compound & symmetry & system & method & remark & result \\
\hline
triclinic LaMgNi8O16 & No. 1 & Mg diffusion via vacancies, ion charge: 2, path: the easiest & ML-r2SCAN+U on a learned potential's paths & - & migration energy ΔEm 1.77 eV \\
triclinic C5H6N2O2S & No. 2 & - & ML-r2SCAN+rVV10 & - & G 6.6 GPa \\
trigonal CMg2NZr4 & No. 164 & (0001) surface & ML-PBEsol & - & γ_surf 1.27 J/m² \\
monoclinic CaGe2Ir & No. 5 & - & ML-r2SCAN & - & ωp 3.22 eV \\
glassy Al41Se4Si11Te44 & - & - & ML-r2SCAN+rVV10 & a learned potential made the glass & tensile modulus 38.1 GPa \\
C2/m Ga4GeO8(001) on Pnnm PtO2(010) & - & - & ML-r2SCAN+rVV10 with HSE06 band edges & - & valence band offset of Ga4GeO8 with respect to PtO2 -1.09 eV \\
trigonal AuIn2Pt & No. 164 & (01-11) surface & an ML model of the study of adsorption in HSE06+D4 (starting from r2SCAN's structures) & - & energy of adsorption of CO from the D4-corrected HSE06 hybrid functional -0.89 eV \\
NaVO3 & R-3 & - & ML-HSE06 & - & predicted band gap 4.11 eV \\
tetragonal tantalum dioxide (101)/scheelite calcium tungstate (112) interface, lattice match 2 & - & - & ML-r2SCAN+rVV10 with HSE06 band edges & this method failed a lab check & electron barrier height 0.64 eV \\
tetragonal BaSeSrTe2Zn & No. 84 & F incorporated on the Te sublattice & ML-HSE06 & further charges may be stable & donor level (0/+1) above Ev 1.68 eV \\
monoclinic C3Ti2V2 & No. 12 & V–Ti antisite pair, charge: 0 & ML-r2SCAN & - & antisite pair formation energy (nearby sites) 0.58 eV \\
trigonal Co20La3P6 & No. 147 & - & ML-r2SCAN & - & electron-phonon resistivity at 300 K 108 uOhm cm \\
tetragonal Mn2Au(110)/palmierite-type strontium orthovanadate (0001) interface & - & - & ML-r2SCAN+rVV10 with HSE06 band edges & this method failed a lab check & electron barrier height 0.97 eV \\
rhombohedral bismuth telluride (0001) covered by rhombohedral bismuth selenide (0001) & - & - & ML-r2SCAN+rVV10 with HSE06 band edges & - & valence band offset of Bi2Se3 with respect to Bi2Te3 -0.38 eV \\
rhombohedral B2GeO6Sr & No. 148 & (0001) surface, from the bulk band edges & ML-r2SCAN & - & ionisation energy 4.33 eV \\
trigonal barium antimonate (11-20) covered by tin selenide (100) (Pnma) & - & - & ML-r2SCAN+rVV10 with HSE06 band edges & - & valence band offset of SnSe with respect to BaSb2O6 3.47 eV \\
orthorhombic AgBiF2O & No. 63 & - & ML-r2SCAN & - & hole mass 2.52 m0 \\
amorphous Al87Ti13 at 2.257 g/cm³ & - & - & ML-r2SCAN & a learned potential made the glass & low-frequency dielectric constant 16.3 \\
CaBr2 & Fm-3m & - & ML-r2SCAN & - & αV/3 at 300 K 23.4 10⁻⁶/K \\
cubic CaPdSbSnTe & No. 216 & - & ML-r2SCAN+rVV10 & - & G 9.0 GPa \\
monoclinic Ag2SiTe3 & No. 9 & (010) surface & ML-r2SCAN & - & ionisation energy 5.24 eV \\
orthorhombic CuKPuS3 & No. 63 & (010) surface & ML-r2SCAN & - & ionisation energy 2.92 eV \\
orthorhombic Li2O2Pd & No. 71 & - & ML-r2SCAN & - & ΔEf -1.52 eV/atom \\
monoclinic Ba2O7Si2Zn & No. 15 & - & ML-r2SCAN+rVV10, averaged at 300 K & - & average hole effective mass 3.9 m0 \\
hexagonal Ag2BaNi4Zr & No. 187 & - & ML-r2SCAN & - & B0 87 GPa \\
rhombohedral yttrium cyanamide & No. 167 & - & ML-r2SCAN & - & low-frequency dielectric constant 8.8 \\
monoclinic Ca5Se6Te6Tl5 & No. 6 & - & ML-r2SCAN & - & G 13.3 GPa \\
rhombohedral La2S3Sr2Te & No. 160 & (10-14) surface & ML-RPBE & - & energy of nitrogen adsorption with the revised Perdew–Burke–Ernzerhof (RPBE) functional 0.40 eV \\
amorphous Zr44Ta44Al12 oxide & - & - & ML-r2SCAN+rVV10 & a learned potential made the glass & tensile modulus 115 GPa \\
Ba2AlSiAs & P21/m & (10-1) surface & ML-r2SCAN+rVV10 & - & γ_surf 0.55 J/m² \\
orthorhombic CaCuLaS2Se & No. 63 & Mg incorporated on the La sublattice & ML-r2SCAN with HSE06 band edges & further charges may be stable & acceptor level (−1/0) above Ev 0.34 eV \\
zinc telluride (001)–lanthanum monotelluride interface & - & - & ML-r2SCAN with HSE06 band edges & this method failed a lab check & electron barrier height 0.96 eV \\